Neural-network predictions (not simulated directly)

When Mg2CuAu [P4mm] is calculated with ML-r2SCAN meta-GGA, the smallest intraband plasma frequency is 7.52 eV. We ran ML-r2SCAN meta-GGA on BaLaGaO4 [P21/m] and found that its crystal density is 5.78 g/cc. We ran ML-r2SCAN meta-GGA on Y3In2Sn5Pd10RuRh2 [R-3m] and found that its elastic stiffness C13 is 98 GPa. When AcNbF8 [P2_1/m] is calculated with ML-r2SCAN meta-GGA, the cohesive energy is 5.57 eV/atom.